Within ML-HSE06 with spin–orbit coupling, Si0.21875Ge0.78125/Al0.1875Ga0.8125As0.75P0.25 on Si(001) (remark: this method failed a lab check) is found to have an electron barrier from the first layer into the second of 0.16 eV. Within ML-r2SCAN+U, the iron scandium aluminum oxide FeSc₂AlO₆ (space group P-6m2) is found to have a shear modulus of 92 GPa. Within ML-DFT (r2SCAN), the zinc ruthenium oxide Zn₃RuO₄ (space group I4/mmm) is found to have a shear modulus of 67 GPa. ScAl₃(110) (Pm-3m) on a BeTe(111)B (F-43m) substrate, fit 2 was studied in ML-r2SCAN+rVV10 (remark: this method failed a lab check), where its work of separation equals 1.49 J/m². OsSi₄P₄ (space group P1) was studied in ML-r2SCAN+rVV10, where its hole mass equals 1.06 m_e. the Zr₃Ag–amorphous ZrO₂ interface was studied in ML-DFT (r2SCAN) (remark: a learned potential made the glass), where its unrelaxed work of separation equals 3.60 J/m². Os(0001) bonded to fluorite-type CaF₂(110) was studied in ML-r2SCAN+rVV10 with HSE06 band edges, where its electron barrier equals 4.57 eV. Within ML-r2SCAN+rVV10, RuP₂(010) (Pnnm) on a Ba₃P₄(110) (Fdd2) substrate (remark: this method failed a lab check) is found to have a work of separation of 1.13 J/m².